{"compound": "SnV16S24", "space_group": "P-31m, No. 162", "system": "(10-11) facet", "method": "ML-r2SCAN", "electron work function [eV]": 5.0}
{"compound": "a-In0.9Ta0.1O1.6 on GaN", "method": "ML-r2SCAN with hybrid band edges", "remark": "a learned potential made the glass; this method failed a lab check", "conduction band offset (barrier for electrons) [eV]": -1.3}
{"compound": "V3Pd2C2", "space_group": "R-3m", "system": "Pd and C on each other's sites, charge: 0", "method": "ML-r2SCAN", "formation energy of a close antisite pair [eV]": 2.8}
{"compound": "ScRu2B2", "space_group": "Fddd", "system": "(011) surface", "method": "ML-PBEsol", "surface energy σ [J m-2]": 2.4}
{"compound": "Cs3Co4O8", "space_group": "C2/m", "method": "ML-r2SCAN+U", "hole effective mass [m_0]": 6}
{"compound": "Im-3m Cr (110) on I41/amd Mo2N (001)", "method": "ML-r2SCAN+rVV10", "remark": "this method failed a lab check", "work per unit area to separate the interface into two free surfaces [J m-2]": 4.0}
{"compound": "a-B64Co19W17", "method": "ML-r2SCAN", "remark": "a learned potential made the glass; the modulus is about 15% above a fully relaxed glass's", "Young's modulus [GPa]": 263}
{"compound": "Cu3ScO6", "space_group": "P63mc, No. 186", "system": "point defect Si_Cu", "method": "ML-r2SCAN with HSE06 band edges", "remark": "further charges may be stable", "(+/0) defect level above the top of the valence band [eV]": 1.6}
{"compound": "Co (0001) on a BaO (001) substrate", "method": "ML-r2SCAN+rVV10", "remark": "this method failed a lab check", "reversible work per unit area to separate the interface into two free surfaces [J m-2]": 1.0}
{"compound": "a-Te45Ge24Si17S12Sb2", "method": "ML-r2SCAN+D3", "remark": "a learned potential made the glass", "ΔE_f [eV atom⁻¹]": 0.0}
{"compound": "fcc Sr", "system": "dilute Rh dopant", "method": "ML-r2SCAN", "dissolution energy from the elemental solute [eV]": 0.1}
{"compound": "TiS3 monolayer on a Nb2CS2 electrode", "method": "ML-r2SCAN+rVV10 with HSE06 band edges", "remark": "this method failed a lab check", "n-type SBH [eV]": 0.8}
{"compound": "a-Al2O3-P2O5-SiO2-B2O3 (11.3 mol% SiO2, 9.4 mol% P2O5 and 5.7 mol% B2O3, balance Al2O3)", "method": "ML-r2SCAN+rVV10", "remark": "a learned potential made the glass", "Young's modulus [GPa]": 129}
{"compound": "Mo2IrC", "space_group": "R3m, No. 160", "method": "ML-r2SCAN", "intraband plasma frequency [eV]": 6.0}
{"compound": "P63mc ZnS(10-10) [4H polytype] on Fm-3m ZrO2(111)", "method": "ML-r2SCAN+rVV10 with HSE06 band edges", "valence-band edge of ZnS above that of ZrO2 [eV]": 1.8}
{"compound": "a-Se56P23Te17In4", "method": "ML-r2SCAN+rVV10", "remark": "a learned potential made the glass", "Young's modulus [GPa]": 17}
{"compound": "V5Ir", "space_group": "P21/m, No. 11", "system": "(1 0 2) facet", "method": "ML-r2SCAN", "electron work function [eV]": 4.0}
{"compound": "amorphous SiO2/HfO2 with a mixed-oxide dipole layer (50% Sr, 50% Ga)", "method": "ML-r2SCAN", "remark": "a learned potential made the glass; this method failed a lab check; the HfO2 is largely crystalline", "V_t shift [V]": -0.62}
{"compound": "NiPd2AlSi2", "space_group": "Pnma", "method": "ML-r2SCAN", "shear modulus [GPa]": 61}
{"compound": "P63/m Ti3Se4 (10-10) on F-43m AlP (110), coincidence cell 3", "method": "ML-r2SCAN+rVV10", "remark": "this method failed a lab check", "work per unit area to separate the interface into two free surfaces [J m-2]": 1.1}
{"compound": "In2SnO5", "space_group": "P1", "system": "(010) surface, from the bulk band edges", "method": "ML-r2SCAN", "ionization energy [eV]": 7.2}
{"compound": "Sr2HfO4", "space_group": "P21/c, No. 14", "system": "point defect Br_O", "method": "ML-HSE06", "remark": "further charges may be stable", "(0/-) defect level above the top of the valence band [eV]": 5.2}
{"compound": "Na4Hf3Ti9N16", "space_group": "P-1", "system": "Ti migration by the vacancy mechanism, path: the easiest", "method": "ML-r2SCAN on a learned potential's paths", "migration barrier [eV]": 2.8}
{"compound": "Sm2Zn2IrAuHg2", "space_group": "Pmmm", "system": "(101) surface", "method": "ML-r2SCAN+rVV10", "electron work function [eV]": 3.8}